Calculated results with some random noise added

Formula  Symmetry  System  Functional  Remark  Result
θ-aluminium oxide  #12  Cr_i migration, triply positive, unpaired electrons: 3  approximate HSE  r2SCAN's barrier changed by +0.47 eV from the smaller supercell to the larger, so it may not be converged in the cell's size; In r2SCAN a form with the displaced host atom further from the guest, or the host further rearranged, lies up to 0.2 eV below the lowest compact form  migration barrier (along [0 1 0]) 1.53 eV
ordered ferroelectric Hf0.5Zr0.5O2  #7  Co_i migration, triply positive  approximate r²SCAN  At the highest saddle the closed shell isn't the lowest electronic state; If the spin changes on the way, to 2 unpaired electrons, the barrier in r2SCAN in the smaller cell could be as low as 3.18 eV; If the spin changes on the way, to 4 unpaired electrons, the barrier in r2SCAN could be as low as 2.86 eV; If the spin changes on the way, to 4 unpaired electrons, the barrier in HSE06 could be as low as 2.88 eV  migration barrier (along [1 0 0]) 3.61 eV
rutile titania  #136  migration of the Ta_Ti–V_Ti pair, triply negative  approximate HSE  -  migration barrier (along [0 0 1]) 1.67 eV
CaF2  Fm-3m  Cr migration by the interstitial mechanism, fluorite-type, charge +1, unpaired electrons: 5  approximate r²SCAN  r2SCAN's barrier changed by -0.31 eV from the smaller supercell to the larger, so it may not be converged in the cell's size  migration barrier (in all three dimensions) 1.34 eV